Predictions of a model fitted to DFT:

Ba1 In4 Ni1 (Pmma) by ML-r2SCAN meta-GGA → plasma energy ħω_p 3.48 eV
K3La3CeS8 (R-3m) by ML-HSE06 hybrid DFT → clamped-ion dielectric permittivity ε(∞) 4.32
glassy Te0.52Bi0.48 by ML-r2SCAN with HSE06's shift (remark: a learned potential made the glass; this method failed a lab check) → predicted Tauc gap energy ET 0.80 eV
amorphous Si65Sr35 oxynitride with 32% N by ML-r2SCAN meta-GGA (remark: a learned potential made the glass) → predicted bandgap energy with band tails included 3.29 eV
HoAl3 (R-3m) by ML-r2SCAN meta-GGA → enthalpy of formation -0.46 eV atom⁻¹
Ga1 O4 V1 (P4/nbm) by ML-r2SCAN meta-GGA → modulus of rigidity (G) 55 GPa
Sr2ScNpO6 (P21/c) by ML-r2SCAN+U+rVV10 → modulus of rigidity (G) 69 GPa
La0.5Y0.5ScO3/BiGa0.5Lu0.5O3 on K0.5Ag0.5TaO3(001) by an ML model of a dielectric-dependent hybrid with spin–orbit coupling (remark: this method failed a lab check) → conduction band lineup (second layer measured from the first layer) -1.87 eV